Machine-learning estimates for known or invented materials:

Q: What does an ML model of a dielectric-dependent hybrid+SOC give for the YInO3/K0.5Ag0.5TaO3 interface, pseudomorphic on Ba0.5Pb0.5TiO3(001) (remark: this method failed a lab check)?
A: The barrier height for electrons going from YInO3 to K0.5Ag0.5TaO3 is -1.25 eV.

Task: estimate the ML-DFT-HSE06 result for Tl3In7Cu3P3Se19 [P-1].
Answer: estimated band gap Eg 1.77 eV

Task: estimate the ML-r²SCAN+rVV10 with HSE06 band edges result for the anti-ThCr2Si2-type La2BiO2(101)/cubic GaAs(110) contact (remark: this method failed a lab check).
Answer: electron barrier height 0.61 eV

Q: What does ML-r²SCAN+U give for Ruddlesden-Popper Nd4Co3O10 [P21/c]?
A: The shear modulus μ is 76 GPa.

Task: estimate the ML-DFT-r2SCAN result for melt-quenched amorphous Si–As–Te–S (17 at.% Si, 42 at.% As, 18 at.% Te and 23 at.% S) (remark: a learned potential made the glass).
Answer: low-frequency dielectric constant 10.8

Task: estimate the ML-DFT-r2SCAN result for Zn4HfN4 [C2/m].
Answer: high-frequency relative permittivity 7.49

Task: estimate the ML-DFT-r2SCAN result for the (10-13) facet of SrIr3Ru2 [P6/mmm].
Answer: work function 3.93 eV

Task: estimate the ML-DFT-r2SCAN result for HfAgAl2Ge [Imm2].
Answer: shear modulus μ 50 GPa

Q: What does ML-r²SCAN+rVV10 give for melt-quenched amorphous Si-Al-O-N (cation ratio Si:Al = 77:23, N/(N+O) = 0.9) (remark: a learned potential made the glass)?
A: The elastic modulus is 240 GPa.

Q: What does ML-DFT-r2SCAN give for a neutral vacant Mo site (Va_Mo) in calcium molybdate (CaMoO4) [P2/c] (Mo-rich limit)?
A: The E_form is 12.65 eV.

Q: What does ML-DFT-r2SCAN give for Ti2OsPdSb2 [P1]?
A: The shear modulus μ is 59 GPa.

Task: estimate the ML-r²SCAN, quasi-harmonic to first order result for RaTm5Al2SnO5 [Cmmm].
Answer: mean linear thermal expansion coefficient at 300 K from r2SCAN 10.5 ppm/K